Surrogate-model predictions for real and hypothetical materials:

ML-r2SCAN run on BBa4Ga2HfO13Sb (space group Pc) finished: estimated band gap = 3.7 eV
ML-r2SCAN+rVV10 run on Cl16K8Pb3Sr (space group P212121) finished: shear modulus = 10 GPa